formula	symmetry	functional	E_vac − EF [eV]
Ti₁₃Sb₃(001) surface	P1, #1	ML-r2SCAN+rVV10	3.85
KThPd₄Si₂P₂(104) surface	P4/mmm, #123	ML-DFT (r2SCAN)	3.78